orthorhombic mercury beryllium telluride (Hg2BeTe3) (No. 36), Yb at the Hg position (Yb_Hg), in the growth that favours it most by ML-r²SCAN+rVV10 with HSE06 band edges (remark: further charges may be stable) → midgap formation energy 0.86 eV
CsAlSe2 (Fddd), at 300 K by ML-r²SCAN+rVV10 → kL (no isotope scattering) 0.93 W m⁻¹ K⁻¹
CuGa4ScTe8 (P-42m) by ML-r²SCAN+rVV10 → effective mass of holes 0.88 m0
quaternary Heusler MnCoNiGa, (210) surface by ML-r2SCAN → work function 4.26 eV